## Cd₂MgSe₂S (space group Cmc2₁, #36), substitutional In impurity at the Cd site
ML-DD-RSH-CAM results
remark: further charges may be stable
(+/0) charge transition level above the VBM: 3.06 eV

## TiSi₂O₆ (space group Pbcn, #60), substitutional Ta impurity at the Ti site
ML-r2SCAN with HSE06 band edges results
remark: further charges may be stable
(+/0) charge transition level above the VBM: 4.08 eV